Task: estimate the ML-r2SCAN+rVV10 with HSE06 band edges result for Ni(111) deposited on In$_2$Ge$_2$O$_7$(010) (remark: this method failed a lab check).
Answer: n-type Schottky barrier height 0.48 eV

Q: What does ML-r²SCAN give for the (112) facet of orthorhombic GaNb$_6$Ta (space group Pmm2)?
A: The surface energy σ is 2.35 J m⁻².